Estimated by a model fitted to DFT

We ran ML-estimated HSE06 on the 1NN complex of Be substituting for Al with a single Li interstitial in α-Al2O3 (R-3c) and found that its binding energy for Be_Al(0) + Li_i(+1) → Be_Al–Li_i(+1) is 0.57 eV.
We ran ML-HSE06 on substitutional hafnium on the germanium sublattice paired with a tantalum atom occupying a germanium site in quartz-type GeO2 and found that its equilibrium binding energy at the conduction band's bottom is 0.3 eV.
When the Ni_Hf-Sn_Hf pair in monoclinic HfO2 is calculated with ML-predicted HSE06, the binding energy (positive if they attract) (Ni_Hf(-3) + Sn_Hf(-2) → Ni_Hf–Sn_Hf(-5)) is -0.69 eV.
When the nearest-neighbour configuration of a single C atom replacing Si and an interstitial Si atom in alpha-quartz SiO2 (P3221) is calculated with surrogate HSE06, the binding energy of the neutral pair is 2.94 eV.
When substitutional Ti on the Sn sublattice beside N substituting for O in litharge-type SnO is calculated with ML-estimated HSE06, the binding energy (positive if they attract) (between neutral defects) is 0.21 eV.
When Nb substituting for In with Si occupying one In site as its nearest neighbour in cubic In2O3 is calculated with ML-estimated HSE06, the binding energy (positive if they attract) (Nb_In(+2) + Si_In(+1) → Nb_In–Si_In(+3)) is -0.08 eV.
We ran surrogate HSE06 on fluorine on the arsenic site beside substitutional carbon on the gallium sublattice in zinc-blende GaAs and found that its binding energy (positive if they attract) (C_Ga(0) + F_As(0) → C_Ga–F_As(0)) is 1.73 eV.
When F at an interstitial site as a nearest neighbour of one Ga atom in place of a host P atom in zinc-blende InP (F-43m) is calculated with ML-estimated HSE06, the binding energy (positive if they attract) (Ga_P(0) + F_i(-1) → Ga_P–F_i(-1)) is 0.54 eV.
We ran ML-HSE06 on interstitial F next to interstitial Ni in germanium and found that its binding energy (positive if they attract) (F_i(-1) + Ni_i(0) → F_i–Ni_i(-1)) is 0.23 eV.
We ran ML-DFT-HSE06 on interstitial N next to interstitial vanadium in c-Si and found that its binding energy for (Nᵢ-vanadiumᵢ)⁰ from Nᵢ⁻ + vanadiumᵢ⁺ (energy cost of separating the pair) is 2.29 eV.
When one Ga atom in place of a host C atom next to B substituting for C in 4H-SiC is calculated with ML-HSE06, the binding energy (positive if they attract) (Fermi level at the valence band's top) is 1.13 eV.
When the nearest-neighbour configuration of an interstitial Na atom and O on the N sublattice in wurtzite GaN (P63mc) is calculated with ML-HSE06, the binding energy (positive if they attract) (Fermi level at the conduction band's bottom) is -0.22 eV.
When the Ca_Sc-F_O complex in cubic Sc2O3 (Ia-3) is calculated with surrogate HSE06, the binding energy (attraction positive) for Ca_Sc(-1) + F_O(-1) → Ca_Sc–F_O(-2) is -0.03 eV.
When Ge on Zr's site next to Lu on Zr's site in Hf0.5Zr0.5O2 in hafnia's polar orthorhombic form, with Hf and Zr in alternate (001) planes is calculated with estimated HSE06, the binding energy (attraction positive) for Ge_Zr(0) + Lu_Zr(-1) → Ge_Zr–Lu_Zr(-1) is 0.15 eV.
We ran estimated HSE06 on Ga on N's site next to Ti on Si's site in beta-Si3N4 (P63/m) and found that its binding energy (positive if they attract) (Ga_N(-2) + Ti_Si(-2) → Ga_N–Ti_Si(-4)) is -0.87 eV.
We ran ML-predicted HSE06 on a complex of a Te_N substitution and a missing Al atom in wurtzite AlN (P63mc) and found that its binding energy (Fermi level at the conduction band's bottom) is 3.69 eV.
We ran surrogate HSE06 on one N atom in an interstitial position next to Nb occupying one Zr site in monoclinic ZrO2 and found that its association energy for Nb_Zr(+1) + N_i(+1) → Nb_Zr–N_i(+2) is 0.02 eV.
We ran estimated HSE06 on C in place of one Mg atom next to substitutional Ga on the Mg sublattice in MgO (Fm-3m) and found that its binding energy (positive if they attract) (Fermi level at mid-gap) is -0.1 eV.
When nitrogen in place of one sulfur atom paired with interstitial nickel in 2H-MoS2 is calculated with ML-predicted HSE06, the neutral complex dissociation energy is 1.38 eV.
We ran surrogate HSE06 on Al on Ti's site next to interstitial Fe in anatase TiO2 (I41/amd) and found that its fixed-charge binding energy for Al_Ti(-1) + Fe_i(+2) → Al_Ti–Fe_i(+1) is 0.5 eV.